Machine-learning estimates, not calculations

{"compound": "bcc Mo(110) grown on trigonal La2O2S(01-11)", "method": "surrogate r²SCAN+rVV10", "remark": "this method failed a lab check: work of separation", "work of separation [J/m²]": 1.43}
{"compound": "orthorhombic TiSi(001) grown on chalcopyrite AgGaTe2(103)", "method": "surrogate r²SCAN+rVV10", "remark": "this method failed a lab check: work of separation", "work of separation [J/m²]": 1.3}
{"compound": "cubic ZrRh3(100) grown on L10 NbIr(101)", "method": "surrogate r²SCAN+rVV10", "work of separation [J/m²]": 4.76}
{"compound": "cubic ScS(100) grown on orthorhombic Cu3Ge(001)", "method": "surrogate r²SCAN+rVV10", "work of separation [J/m²]": 1.39}
{"compound": "tetragonal WO3(001) grown on orthorhombic ZnGeN2(010)", "method": "surrogate r²SCAN+rVV10", "work of separation [J/m²]": 0.9}
{"compound": "tetragonal CuGaS2(101) grown on cubic PbTe(110)", "method": "surrogate r²SCAN+rVV10", "work of separation [J/m²]": 0.65}
{"compound": "cubic TaIr3(111) grown on cubic ScPd3(111)", "method": "surrogate r²SCAN+rVV10", "work of separation [J/m²]": 4.94}
{"compound": "rhombohedral Ti8C5(0001) grown on orthorhombic TcP3(100)", "method": "surrogate r²SCAN+rVV10", "remark": "this method failed a lab check: work of separation", "work of separation [J/m²]": 5}